Machine-learning estimates for known or invented materials.

* CaY3Rh8 in R3m, #160: ML-DFT (r2SCAN) heat of formation -0.70 eV per atom
* ordered Te0.5Se0.5Sc in R3, #146: ML-DFT (r2SCAN) elastic shear modulus 42.0 GPa
* PdSe in P4_2/mbc, #135, F atom occupying a Se lattice site: ML-hybrid DFT (HSE06) (remark: further charges may be stable) charge-state transition level (0/+1) referenced to the VBM 0.86 eV
* Hf0.47Ge0.28Ta0.25O2.12 glass: ML-DFT (r2SCAN) (remark: a learned potential made the glass) static dielectric constant ε0 14.4
* Fe3Cu3Mo8W8 in C2/m, #12: ML-DFT (r2SCAN) B0 258 GPa
* Mo4P3Te2 in R-3m, #166, vacancy-mediated Te self-diffusion, path: the easiest: ML-r²SCAN on a learned potential's paths activation energy for migration 1.64 eV
* (110)-oriented La3Gd6Al2Mo4O24 surface in C2/c, #15: ML-r²SCAN+U+rVV10 ionisation energy 3.74 eV
* (120)-oriented Na3AlAs2 surface in Ibam, #72, from the bulk band edges: ML-DFT (r2SCAN) ionisation energy 3.29 eV
* Mg2Sc2ZnS6 in Pm-3n, (321) surface, from the bulk band edges: ML-DFT (r2SCAN) ionisation energy 6.02 eV
* amorphous As61Sr39 oxynitride with 20% N: an ML model of a learned potential dens. 4.23 g/cm³
* HfN/ZnS(001) interface: ML-r²SCAN with HSE06 band edges (remark: this method failed a lab check) n-type SBH 1.06 eV
* HoRh2Si2 in I4/mmm, #139: ML-DFT (r2SCAN) intrinsic resistivity at 300 K 18.5 μΩ cm
* (010)-oriented Pr3Ho3Al2Br6 surface in Fmmm, #69: ML-RPBE Ead of H using RPBE -0.22 eV
* HgxZn1−xSe (x = 0.125)/AlxGa1−xAs (x = 0.8125) heterostructure on GaAs(001): ML-HSE06 + SOC (remark: this method failed a lab check) barrier height for electrons going from Hg0.125Zn0.875Se to Al0.8125Ga0.1875As 0.48 eV
* TiO2(101) [P4_2/mnm] on InPS4(100): ML-r²SCAN+rVV10 (remark: this method failed a lab check) work of separation 0.46 J/m2
* Al2CrPO6 in R3, #146, 300 K: ML-r²SCAN+U isotopically pure lattice thermal conductivity 23.4 W/(m K)
* KPrBeS3 in Cmcm: ML-hybrid DFT (HSE06) (remark: 4f levels left out) predicted band gap 3.22 eV
* AlxGa1−xSb (x = 0.0625)/AlSb heterostructure on CdSe(110): ML-HSE06 + SOC (remark: this method failed a lab check) barrier height for holes going from Al0.0625Ga0.9375Sb to AlSb 0.41 eV
* (10-10)-oriented ZnCl2 surface in P-3m1, #164, from the bulk band edges: ML-hybrid DFT (HSE06) ionisation energy 9.01 eV
* PtCsF6 in C2/m: ML-r²SCAN+rVV10 mh* 17.1 m0
* Ba5Mg6Ge2As10 in I-4m2, at 300 K: ML-DFT (r2SCAN) isotopically pure lattice thermal conductivity 1.33 W/(m K)
* Ag5ZrP3 in P2_1/c, #14: ML-hybrid DFT (HSE06) heat of formation -0.26 eV per atom
* KTaO3/SrZrO3 heterostructure on Ba0.5Ca0.5HfO3(001): an ML model of a dielectric-dependent hybrid + SOC (remark: this method failed a lab check) barrier height for electrons going from KTaO3 to SrZrO3 1.87 eV
* NaCrGe4Te5Se in C2/c, #15: ML-r²SCAN+rVV10 mh* 0.42 m0